Neural-network predictions for possibly hypothetical materials (not simulated directly)

* Cr1 Ir1 Se3 (space group #36): ML-DFT-r2SCAN transport spin polarisation 11 %
* Hf2 Ni3 Si4 (space group #64): ML-DFT-r2SCAN transport spin polarisation 8 %
* Hf3 Mn2 Nb1 (space group #65): ML-DFT-r2SCAN transport spin polarisation 3 %
* Hf1 Tc14 V1 (space group #1): ML-DFT-r2SCAN transport spin polarisation -4 %
* Hf2 Pt1 Ru1 (space group #63): ML-DFT-r2SCAN transport spin polarisation 5 %
* Co5 Nb6 Pd1 (space group #71): ML-DFT-r2SCAN transport spin polarisation 11 %
* Cu2 Ni9 Ti1 (space group #123): ML-DFT-r2SCAN transport spin polarisation 19 %
* Co4 Fe3 In1 Ir3 V3 (space group #35): ML-DFT-r2SCAN transport spin polarisation 14 %